# Properties predicted by machine learning for real and hypothetical materials (not simulated directly)

F6NiTi (P-1, No. 2) by ML-r2SCAN shifted to the HSE06 gap => long-wavelength limit of the optical refractive index n_∞ 1.63
Ag3AuS2 (I4132, No. 214) by ML-r2SCAN shifted to the HSE06 gap => long-wavelength limit of the optical refractive index n_∞ 3.08
F6PdSr2 (Cmce, No. 64) by ML-r2SCAN shifted to the HSE06 gap => long-wavelength limit of the optical refractive index n_∞ 1.541
O4SmTa (P2/c, No. 13) by ML-r2SCAN shifted to the HSE06 gap => long-wavelength limit of the optical refractive index n_∞ 2.04
CsCu5S3 (Pmma, No. 51) by ML-r2SCAN shifted to the HSE06 gap => long-wavelength limit of the optical refractive index n_∞ 2.76
Tl3Sb3PH12I3Cl12 (I41/a) by ML-r2SCAN+rVV10 shifted to the HSE06 gap => long-wavelength limit of the optical refractive index n_∞ 2.05
Ag2H2O7P2 (Fddd, No. 70) by ML-r2SCAN shifted to the HSE06 gap+SOC => long-wavelength limit of the optical refractive index n_∞ 1.70
B2O7Po2 (C2/m, No. 12) by ML-r2SCAN shifted to the HSE06 gap => long-wavelength limit of the optical refractive index n_∞ 2.17